Al4Cd4AgNa3P8 (101) (P1, #1)
functional: ML-DFT-r2SCAN
surface energy: 0.6 J/m²

Al24Ga7BiN32 (110) (Cm, #8)
functional: ML-DFT-r2SCAN
surface energy: 1.9 J/m²

ZnCs2F4 (011) (Pbam, #55)
functional: ML-DFT-r2SCAN
surface energy: 0.3 J/m²

Al4LuLa (10-11) (R-3m, #166)
functional: ML-r²SCAN+rVV10
surface energy: 1.4 J/m²

strontium yttrate (SrY2O4) (I-42d, #122), (110) slab
functional: ML-DFT-r2SCAN
surface energy: 1.2 J/m²

Mn2CoSb (F-43m), (111) surface
functional: ML-r²SCAN+D4
surface energy: 1.2 J/m²

Ga3Zr2Hf3 (0001) (P63/mcm, #193)
functional: ML-DFT-r2SCAN
surface energy: 1.9 J/m²

PtNb (101) (P4/mmm, #123)
functional: ML-DFT-r2SCAN
surface energy: 2.3 J/m²

SbHg3 (101) (P4/mmm, #123)
functional: ML-r²SCAN+rVV10
surface energy: 0.4 J/m²

Rh3CoNa9S10 (0001) (P63mc, #186)
functional: ML-DFT-r2SCAN
surface energy: 0.4 J/m²

Hf6ZnIn2 (P-62m), (11-20) surface
functional: ML-DFT-r2SCAN
surface energy: 1.8 J/m²

La3ScO6 (Cmc21), (100) surface
functional: ML-DFT-r2SCAN
surface energy: 1.0 J/m²

Cu2VNbSi4 (104) (P4mm, #99)
functional: ML-DFT-r2SCAN
surface energy: 1.9 J/m²

BLa2O6 (103) (I4/mmm, #139)
functional: ML-r²SCAN+rVV10
surface energy: 0.7 J/m²

Ga3ZnSc2 (110) (Cmcm, #63)
functional: ML-DFT-r2SCAN
surface energy: 1.3 J/m²

PtPd2Co (10-11) (P-6m2, #187)
functional: ML-DFT-r2SCAN
surface energy: 1.8 J/m²

Zn5CN2 (C222), (401) surface
functional: ML-r²SCAN+rVV10
surface energy: 1.0 J/m²

GaLaCaGeO6 (310) (Pm, #6)
functional: ML-DFT-r2SCAN
surface energy: 1.3 J/m²

CeLi2K2Se4 (100) (C2/m, #12)
functional: ML-r²SCAN+rVV10
surface energy: 0.4 J/m²

InMgSi (011) (P-1, #2)
functional: ML-DFT-r2SCAN
surface energy: 0.6 J/m²

YCoGa6 (P4/mmm), (105) surface
functional: ML-DFT-r2SCAN
surface energy: 1.0 J/m²

BaZn3Si (I4mm), (112) surface
functional: ML-DFT-r2SCAN
surface energy: 0.8 J/m²

CaH4As2F8 (1-21) (P-1, #2)
functional: ML-r²SCAN+rVV10
surface energy: 0.2 J/m²

Ta2ZrN (111) (P4/nmm, #129)
functional: ML-DFT-PBEsol
surface energy: 2.5 J/m²